Machine-learning estimates, not calculations

Task: estimate the ML-predicted r²SCAN+rVV10 result for the LaScO₃(001) (orthorhombic perovskite structure)–Pt₃Sn(111) interface (remark: this method failed a lab check: a work of adhesion's change between two substrates).
Answer: interface separation energy 1.26 J m⁻²

Q: What does ML-predicted r²SCAN+rVV10 give for I4/mcm Nb5Si3(110) on Pbcn V2C(110)?
A: The work of separation per unit area is 4.77 J m⁻².

Task: estimate the ML-predicted r²SCAN+rVV10 result for P63/mmc LiO(11-20) on Pm-3m K3AuO(110).
Answer: work of separation per unit area 1.18 J m⁻²

Q: What does ML-predicted r²SCAN+rVV10 give for Pm-3m YAg(110) on R-3m RbDyO2(0001) (remark: this method failed a lab check: work of separation)?
A: The work of separation per unit area is 0.28 J m⁻².

Task: estimate the ML-predicted r²SCAN+rVV10 result for Pm-3m ErMg(110) on Fm-3m Al(111).
Answer: work of separation per unit area 2.26 J m⁻²

Q: What does ML-predicted r²SCAN+rVV10 give for hexagonal Ru(101̄0) grown on rhombohedral Sb₂Te₃(0001) (remark: this method failed a lab check: work of separation)?
A: The work of separation per unit area is 2.06 J m⁻².

Task: estimate the ML-predicted r²SCAN+rVV10 result for cubic YPtSb(110) grown on cubic K₂PtCl₆(100).
Answer: work of separation per unit area 0.99 J m⁻²

Task: estimate the ML-predicted r²SCAN+rVV10 result for rhombohedral RbNdSe₂(101̄4) grown on cubic MgSe₂(110).
Answer: work of separation per unit area 0.55 J m⁻²

Task: estimate the ML-predicted r²SCAN+rVV10 result for hexagonal SrAgP(0001) grown on rhombohedral Ca₂PI(0001).
Answer: work of separation per unit area 1.29 J m⁻²

Q: What does ML-predicted r²SCAN+rVV10 give for monoclinic Cu₆Sn₅(110) grown on tetragonal YSi₂(001)?
A: The work of separation per unit area is 2.08 J m⁻².

Task: estimate the ML-predicted r²SCAN+rVV10 result for hexagonal Hf₅Si₃(101̄0) grown on cubic HfMo₂(100).
Answer: work of separation per unit area 4.42 J m⁻²

Q: What does ML-predicted r²SCAN+rVV10 give for tetragonal Zr₅Te₄(100) grown on tetragonal MoSi₂(110)?
A: The work of separation per unit area is 1.13 J m⁻².